Surrogate-model predictions

Pm-3n Cr3Si(110) on P4/mmm MnIr(110) was studied in surrogate r²SCAN+rVV10, where its work of separation W_sep equals 5.13 J/m^2.
Within surrogate r²SCAN+rVV10, hexagonal BaAg5 (0001) on top of fcc Pb (100) is found to have a work of separation W_sep of 1.28 J/m^2.
Within surrogate r²SCAN+rVV10, B2 TbMg (100) on top of Chevrel-phase Mo3Te4 (11-20) is found to have a work of separation W_sep of 2.54 J/m^2.
P4/nmm BiOI(001) on I4/mcm AgAuF4(110) was studied in surrogate r²SCAN+rVV10, where its work of separation W_sep equals 0.33 J/m^2.
Within surrogate r²SCAN+rVV10, R-3m GeSb2Te4(0001) on I4/mcm KInTe2(100) is found to have a work of separation W_sep of 0.24 J/m^2.
a V (110) coating on rhombohedral trifluoride-type AlF3 (01−12) was studied in surrogate r²SCAN+rVV10 (remark: this method failed a lab check: a work of adhesion's change between two substrates), where its work of separation W_sep equals 1 J/m^2.
Sr(001) on TiSi-ended Ti5Si3(10−11) (Mn5Si3 structure) was studied in surrogate r²SCAN+rVV10 (remark: this method has passed no lab check, and failed one on pairs that react), where its work of separation W_sep equals 1.75 J/m^2.
tetragonal BaTiO3 (110) on top of cubic CoCr2O4 (110) was studied in surrogate r²SCAN+rVV10, where its work of separation W_sep equals 2.82 J/m^2.
Within surrogate r²SCAN+rVV10, I-4 Ni3P(110) on Pm-3m MgPd(110) is found to have a work of separation W_sep of 2.52 J/m^2.
Within surrogate r²SCAN+rVV10, cubic CoAl (100) on top of cubic LaH2 (111) is found to have a work of separation W_sep of 3.25 J/m^2.
Within surrogate r²SCAN+rVV10, AlB2-type YSi2 (10-10) on top of trigonal Ag2F (10-10) is found to have a work of separation W_sep of 1.97 J/m^2.
Within surrogate r²SCAN+rVV10, cubic Xe (110) on top of orthorhombic OsAs2 (101) is found to have a work of separation W_sep of 0.25 J/m^2.
orthorhombic Ni2Ge (100) on top of triclinic HfZrO4 (001) [baddeleyite (001)] was studied in surrogate r²SCAN+rVV10 (remark: this method failed a lab check: work of separation), where its work of separation W_sep equals 1.43 J/m^2.
Within surrogate r²SCAN+rVV10, Pmmn Cu3Al(100) on P4/mmm CuAu(101) is found to have a work of separation W_sep of 3 J/m^2.
Within surrogate r²SCAN+rVV10, monoclinic TaSb2 (20-1) on top of tetragonal MoO2 (101) is found to have a work of separation W_sep of 1.22 J/m^2.
Within surrogate r²SCAN+rVV10, cubic Ir3Ge7 (110) on top of cubic Pd16S7 (110) is found to have a work of separation W_sep of 2.91 J/m^2.
Within surrogate r²SCAN+rVV10, oP10-CrB4 (101) on top of tetragonal Sr2TiO4 (001) (remark: this method failed a lab check: work of separation) is found to have a work of separation W_sep of 1.13 J/m^2.
cubic CoSi (100) on top of rhombohedral LiPb (10-11) was studied in surrogate r²SCAN+rVV10, where its work of separation W_sep equals 1.74 J/m^2.
Pm-3m Ni3Si(110) on I4/mcm CoSn2(101) was studied in surrogate r²SCAN+rVV10, where its work of separation W_sep equals 3.18 J/m^2.
fcc Cu (110) on top of orthorhombic FeAl6 (100) was studied in surrogate r²SCAN+rVV10, where its work of separation W_sep equals 3.41 J/m^2.
Pnma NiSi(011) on Cmc21 Rb2Se3(110) was studied in surrogate r²SCAN+rVV10 (remark: this method failed a lab check: work of separation), where its work of separation W_sep equals 0.74 J/m^2.
cubic Pd13Te3 (111) on top of CrB-type TaB (001) was studied in surrogate r²SCAN+rVV10, where its work of separation W_sep equals 4.51 J/m^2.
tetragonal Fe2B (101) on top of orthorhombic Nb2B3 (010) was studied in surrogate r²SCAN+rVV10, where its work of separation W_sep equals 4.61 J/m^2.
fcc Cu (100) on top of fcc Co (110) was studied in surrogate r²SCAN+rVV10, where its work of separation W_sep equals 3.1 J/m^2.